Properties predicted by machine learning for materials that may not exist (not first-principles results)

[ML-HSE06 + SOC] In0.875Ga0.125As0.5625P0.4375/InAlP (In fraction 0.75) heterostructure, strained to InP (001) (remark: this method failed a lab check): valence-band edge of In0.875Ga0.125As0.5625P0.4375 above that of In0.75Al0.25P = 0.36 eV
[ML-r2SCAN+rVV10] ordered KI0.5Cl0.5 (R-3m): average electron effective mass = 0.39 m0
[ML-DFT (r2SCAN)] Ba4Ca2Ni3N6O6 (P63/mmc): predicted band gap = 0.22 eV
[ML-r2SCAN+rVV10 with HSE06 band edges] Pn-3m Cu2O(111) on Pnma CaSnO3(010): valence-band edge of Cu2O above that of CaSnO3 = 2.20 eV